ML estimates for possibly hypothetical materials (not simulated directly).

ML-DFT-PBEsol gives orthorhombic Mg3Ga2Ge3O12 (Pnma) an E_f of -2.08 eV/atom.